Surrogate-model predictions

Calculations on the hexagonal Cd(0001)/B2 YbIn(111) interface with surrogate r2SCAN+rVV10 yield a work of separation of 1.5 J/m². With surrogate r2SCAN+rVV10, we obtain for a film of Ce(001) on TiC(110) (rock salt type) (remark: this method has passed no lab check, and failed one on pairs that react) a work of separation of 4.2 J/m². With surrogate r2SCAN+rVV10, we obtain for the hexagonal BaAgP(10$\bar{1}$0)/cubic GaN(100) interface a work of separation of 2.3 J/m². Calculations on P6/mmm NdGa2(10-11) on R-3m Sb(0001) with surrogate r2SCAN+rVV10 yield a work of separation of 1 J/m². With surrogate r2SCAN+rVV10, we obtain for Pnma TiB(001) on Imm2 Cu2GeTe3(010) a work of separation of 2.6 J/m². With surrogate r2SCAN+rVV10, we obtain for the face-centered cubic Rh(111)/rhombohedral RbHoS$_{2}$(0001) interface (remark: this method failed a lab check: work of separation) a work of separation of 0.4 J/m². With surrogate r2SCAN+rVV10, we obtain for a film of CuZn(110) on LaOCl(001) (matlockite type) (remark: this method failed a lab check: a work of adhesion's change between two substrates) a work of separation of 0.4 J/m². With surrogate r2SCAN+rVV10, we obtain for the grossite CaAl$_{4}$O$_{7}$(100)/trigonal Rb$_{2}$PtC$_{2}$(11$\bar{2}$0) interface a work of separation of 1.2 J/m². With surrogate r2SCAN+rVV10, we obtain for the hexagonal MnAs(10$\bar{1}$0)/cubic PbF$_{2}$(111) interface (remark: this method failed a lab check: work of separation) a work of separation of 0.6 J/m². With surrogate r2SCAN+rVV10, we obtain for the orthorhombic perovskite SrRuO$_{3}$(100)/L21 Co$_{2}$FeSi(110) interface a work of separation of 3.4 J/m². Calculations on the cubic LaH$_{2}$(111)/tetragonal Sr$_{2}$TiO$_{4}$(110) interface with surrogate r2SCAN+rVV10 (remark: this method failed a lab check: work of separation) yield a work of separation of 1.3 J/m². Calculations on the cubic SrTl(111)/monoclinic MoO$_{2}$(100) interface with surrogate r2SCAN+rVV10 yield a work of separation of 1.6 J/m². With surrogate r2SCAN+rVV10, we obtain for Pmn21 AgCd2GaS4(010) on F-43m BeTe(111)B a work of separation of 0.8 J/m². With surrogate r2SCAN+rVV10, we obtain for the L21 Co$_{2}$FeGa(111)/orthorhombic Pt$_{2}$Ge$_{3}$(100) interface a work of separation of 3.8 J/m². Calculations on the cubic SnTe(110)/cubic CaF$_{2}$(110) interface with surrogate r2SCAN+rVV10 yield a work of separation of 0.3 J/m². Calculations on the orthorhombic Ca$_{2}$Si(001)/rutile-type CoF$_{2}$(101) interface with surrogate r2SCAN+rVV10 yield a work of separation of 2 J/m².